Estimates, from a fitted model

Columns: ML-estimated band gap energy [eV]; ML-estimated volume per atom [Å³]; ML-estimated linear thermal expansion coefficient [ppm/°C]; ML-estimated modulus of rigidity [GPa]
ErAgO2, 3.57 15.92 4.8 35.9
Sr3Li1.8K4.2Ta2O11, 4.62 15.12 16.8 40.7
KCr4.75Sc0.25S8, 1.03 18.41 12.8 38.3
BaY2ZnS5, 2.73 22.9 13.9 34.8
LaBe3As3, 0.31 17.52 11.3 56
LaOBr0.38Cl0.62, 5.48 19.88 16.1 37.4
Mg4Sb3, 0.73 26.5 20.8 16.2
Tl2Sn(SbTe3)2, 0.27 33.0 19.6 14.3
Cu3AsO4, 1.29 12.17 10.7 25.7
Sn2Ag2GaSe5, 1.27 25.7 12.0 15.6
AgCr0.94Se2Sm0.06, 0.55 20.8 10.6 22.5
iodine trifluoride, 3.13 17.30 35.3 8.9
Mn0.92Fe0.08O2, 1.08 9.88 7.2 88
PrZn2.7Cd0.3P3, 0.54 20.4 11.2 41.2
YZnClO2, 4.60 15.86 10.5 37.7
Ge5Bi3N9O, 2.23 14.47 5.9 57